Formula & Space group & System & Functional & Remark & Result \\
\hline
Sc3GeN & Pm-3m, cubic & - & ML-r²SCAN & - & ħω_p 4.15 eV \\
Cr3C2 (001) contact on YVO4 (100) & - & - & ML-r2SCAN+rVV10 with HSE06 band edges & this method failed a lab check & electron Schottky barrier 0.44 eV \\
amorphous silicon boron zirconium oxynitride (Si0.59B0.33Zr0.08O0.956N0.586) & - & - & ML-r2SCAN+rVV10 & a learned potential made the glass & mass density (ρ) 2.64 g/cc \\
cooperite (PtS) & - & nickel at an interstitial site (Ni_i), in the growth limit that most favours this defect & ML-r2SCAN with HSE06 band edges & further charges may be stable & midgap formation energy 1.97 eV \\
a-Sn0.37In0.26Ga0.2Nb0.17O1.86 & - & - & ML-r²SCAN & a learned potential made the glass & total dielectric constant (electronic + ionic) 15.6 \\
SbAsSe3 & R3m, rhombohedral & - & ML-r2SCAN+rVV10 & - & bulk modulus B_0 36.8 GPa \\
V6W5Al & Cmmm, orthorhombic & - & ML-r²SCAN & - & ħω_p 3.86 eV \\
Sr2YW2O8(PO4) & I4_1/a, tetragonal & - & ML-HSE06 & - & estimated band gap 5.89 eV \\
a-Ta0.37Y0.33B0.3O1.87 & - & - & ML-r²SCAN & a learned potential made the glass & total dielectric constant (electronic + ionic) 14.5 \\
BiZn2GaO6 & R3 & - & ML-HSE06 & - & clamped-ion dielectric permittivity ε(∞) 4.86 \\
amorphous silicon magnesium titanium oxynitride (Si0.43Mg0.37Ti0.2O0.636N0.662) & - & - & ML-r2SCAN+rVV10 & a learned potential made the glass & mass density (ρ) 3.11 g/cc \\
Cs3K3Sc2Ge4O14 & P2/m, monoclinic & - & ML-r2SCAN+U & - & ΔE_f -2.38 eV/atom \\
Ga2GeC2O9 & Cmmm, orthorhombic & (010) surface & ML-r²SCAN & - & surface formation energy 0.54 J/m^2 \\
C12H23NO6 & P1 & (010) surface, from the bulk band edges & ML-HSE06 & - & ionization energy 6.46 eV \\
Gd3Pt6Sc2 & Im-3m, cubic & - & ML-PBEsol & - & room-temperature resistivity 53 uOhm cm \\
HfZr3Ge2C2 & P3m1, trigonal & - & ML-r²SCAN & - & ħω_p 4.63 eV \\
Ba4WAl2O10 & Cmce, orthorhombic & (010) surface, from the bulk band edges & ML-r²SCAN & - & ionization energy 3.79 eV \\
a-La0.51Si0.45Sc0.04O1.72 & - & - & ML-r²SCAN & a learned potential made the glass & estimated band gap including tail states 4.51 eV \\
NiIr4In5 & P4/mmm, tetragonal & - & ML-r²SCAN & - & bulk modulus B_0 185 GPa \\
Be4B on ZnTe(110) & - & - & ML-r2SCAN with HSE06 band edges & this method failed a lab check & electron Schottky barrier 0.77 eV \\
P21/c BaO2H2(001) on Ia-3 La2O3(110) & - & - & ML-r2SCAN+rVV10 with HSE06 band edges & - & valence band offset ΔE_v (positive if lower in the substrate) -0.83 eV \\
BiOI monolayer/PdBi2 & - & - & ML-r2SCAN+rVV10 & - & unrelaxed W_sep 0.29 J/m^2 \\
a-La0.46Ti0.3Ge0.24O1.77 & - & - & ML-r²SCAN & a learned potential made the glass & estimated band gap including tail states 3.67 eV \\
SnIrO3 & P2_1/m, monoclinic & - & ML-r2SCAN+rVV10 & - & bulk modulus B_0 84 GPa \\
HfBi4I10Cl6 & I222, orthorhombic & - & ML-DD-r2SCANH with spin-orbit coupling & - & estimated band gap 3.08 eV \\
Ca(NH3)2Cl2 & Imma & - & ML-r2SCAN+rVV10 & - & m_h* 2.31 mₑ \\
amorphous W59Co29N12 & - & - & ML-r²SCAN & a learned potential made the glass & energy of formation ΔE_f 0.23 eV/atom \\
Ti4GaC2P & P-6m2, hexagonal & - & ML-r²SCAN & - & ΔE_f -1.00 eV/atom \\
Al2SiO5 (001) (andalusite type)/Zr (0001) interface & - & - & ML-r2SCAN+rVV10 with HSE06 band edges & - & electron Schottky barrier 2.67 eV \\
In0.3125Ga0.6875As0.75P0.25/Al0.5Ga0.5As0.9375Sb0.0625 heterojunction (substrate: AlAs(001)) & - & - & ML-HSE06 + SOC & this method failed a lab check & valence band offset ΔE_v (positive if lower in the second layer) 0.14 eV \\
OTc2Ge & Im-3m, cubic & (310) surface & ML-PBEsol & - & surface formation energy 1.26 J/m^2 \\
CsTaAs2 & R-3m & - & ML-HSE06 & - & estimated band gap 0.00 eV \\